Surrogate-model predictions

[surrogate HSE06] polar orthorhombic HfO2, 1NN complex of a single B atom replacing Hf with a single Li interstitial (remark: shallow levels aren't counted): +3/+2 level relative to the VBM = 0.36 eV